Within ML-r2SCANh, Al2 In1 Sb3 [Cc, No. 9] is found to have an electronic dielectric constant of 10.6. Within ML-r2SCAN+rVV10 with HSE06 band edges, monoclinic LaNbO$_4$ (110) with a rhombohedral SrSn$_2$As$_2$ (0001) overlayer (remark: this method failed a lab check) is found to have an electron barrier height of 2.61 eV.